Estimated by a model fitted to DFT

We ran ML-predicted r2SCAN+rVV10 on ZrNi3(10-10) with a VB(010) overlayer and found that its work of interfacial separation is 5.13 J m-2.
When BeTe(111)A with a Pt2Si(101) overlayer is calculated with ML-predicted r2SCAN+rVV10 (remark: this method failed a lab check: work of separation), the work of interfacial separation is 1.58 J m-2.
When TbN(100) with a NbIr(101) overlayer is calculated with ML-predicted r2SCAN+rVV10 (remark: this method failed a lab check: work of separation), the work of interfacial separation is 2.71 J m-2.
When R-3m Bi(0001) on Fd-3m YRh2(100) is calculated with ML-predicted r2SCAN+rVV10, the work of interfacial separation is 2.02 J m-2.